Formula & Space group & Case & Theory & Remark & Result \\
\hline
MgPbS$_{2}$ & R$\bar{3}$m & lead self-interstitial & ML-r²SCAN with HSE06 band edges & further charges may be stable & (+/0) thermodynamic transition level above the valence band edge 1.34 eV \\
ReInSc$_{2}$O$_{8}$ & Cmmm & - & ML-r2SCAN & - & hole effective mass m$_{h}$* 2.16 mₑ \\